Output of a DFT surrogate for real and hypothetical materials (not calculations):

Crystal  Symmetry  Case  Method  Isotopically pure lattice thermal conductivity [W/(m K)]
CaTe2  P21/c  at 300 K  ML-r2SCAN  1.21